Note: every value here is a machine-learned estimate of the named method's result; none was calculated or measured. Some random noise has been added.

The ML-r2SCAN value of the interfacial work of separation for gold(111) deposited over S impurities at 2.1e14 cm⁻² on Pd-terminated PdCoO2(0001) (delafossite structure) (remark: not checked against measurements) is 1.48 J/m2.
System: the CuZn(110)/strontium orthotitanate (001) (K2NiF4 structure) boundary decorated with 13.3 atoms of Cl per square nanometre (remark: this method failed a lab check: a work of adhesion's change between two substrates); functional: ML-r²SCAN+rVV10; relaxed separation work: 0.70 J/m2.
Density functional theory with ML-r2SCAN puts the work of separation for molybdenum(110) in contact with Pd-terminated PdCoO2(0001) (delafossite structure) across an interface containing 13.1 atoms of H per square nanometre (remark: not checked against measurements) at 3.1 J/m2.
The ML-HSE06 value of the binding energy (neutral defects, positive = bound) for the (Re_Ge + Ba_Si) complex in zinc-blende SiGe (ordered alloy structure) is about 2.0 eV.
